Task: estimate the ML-r2SCAN+SOC result for Sr3SnTe4 [P4/mmm].
Answer: valence spin splitting coefficient α 0.0000 eV Å

Q: What does ML-r2SCAN+SOC give for Ga4WO6Se2 [Pm]?
A: The valence spin splitting coefficient α is 0.1109 eV Å.

Q: What does ML-r2SCAN+SOC give for Cs2MgI2Br2 [Pmm2]?
A: The valence spin splitting coefficient α is 0.0957 eV Å.

Task: estimate the ML-r2SCAN+SOC result for Ba2Lu(ScO3)2Cl [P21/m].
Answer: valence spin splitting coefficient α 0.0000 eV Å

Task: estimate the ML-r2SCAN+SOC result for Fr2NaPBr6 [Fm-3m].
Answer: valence spin splitting coefficient α 0.0000 eV Å

Task: estimate the ML-r2SCAN+SOC result for K2ThW2N6 [C2/m].
Answer: valence spin splitting coefficient α 0.0000 eV Å

Task: estimate the ML-r2SCAN+SOC result for Ca3C3Te [Cmmm].
Answer: valence spin splitting coefficient α 0.0000 eV Å

Q: What does ML-r2SCAN+SOC give for CaLaNS [R3m]?
A: The valence spin splitting coefficient α is 0.1427 eV Å.

Q: What does ML-r2SCAN+SOC give for Sc3RhS6 [C2/c]?
A: The valence spin splitting coefficient α is 0.0000 eV Å.

Q: What does ML-r2SCAN+SOC give for KLiCeTe3 [P21/m]?
A: The valence spin splitting coefficient α is 0.0000 eV Å.

Q: What does ML-r2SCAN+SOC give for C14H11FN2OS [P-1]?
A: The valence spin splitting coefficient α is 0.0000 eV Å.

Task: estimate the ML-r2SCAN+SOC result for Tl6TeS2 [P2/m].
Answer: valence spin splitting coefficient α 0.0000 eV Å

Q: What does ML-r2SCAN+SOC give for RbH2AsO4 [P21/c]?
A: The valence spin splitting coefficient α is 0.0000 eV Å.

Q: What does ML-r2SCAN+SOC give for Li3Ba2NbN4 [Pnnm]?
A: The valence spin splitting coefficient α is 0.0000 eV Å.

Q: What does ML-r2SCAN+SOC give for CrSF5 [Pnma]?
A: The valence spin splitting coefficient α is 0.0000 eV Å.

Q: What does ML-r2SCAN+SOC give for Ba6Rh2PCl3 [C2/m]?
A: The valence spin splitting coefficient α is 0.0000 eV Å.

Task: estimate the ML-r2SCAN+SOC result for RuPoBr6 [P3c1].
Answer: valence spin splitting coefficient α 0.3125 eV Å

Task: estimate the ML-r2SCAN+SOC result for Cu2ReBr2Cl4 [P-3].
Answer: valence spin splitting coefficient α 0.0000 eV Å

Q: What does ML-r2SCAN+SOC give for Ce(AsO4)Cl [C2/m]?
A: The valence spin splitting coefficient α is 0.0000 eV Å.

Task: estimate the ML-r2SCAN+SOC result for Cs15Rb5I4Br16 [P1].
Answer: valence spin splitting coefficient α 0.0739 eV Å

Task: estimate the ML-r2SCAN+SOC result for Cu6TaVTe8 [P-42m].
Answer: valence spin splitting coefficient α 0.1533 eV Å

Task: estimate the ML-r2SCAN+SOC result for LiLaBe2H8 [P-3].
Answer: valence spin splitting coefficient α 0.0000 eV Å

Task: estimate the ML-r2SCAN+SOC result for BaScBSe2S2 [P1].
Answer: valence spin splitting coefficient α 0.1107 eV Å

Q: What does ML-r2SCAN+SOC give for AuMoTe2 [P-1]?
A: The valence spin splitting coefficient α is 0.0000 eV Å.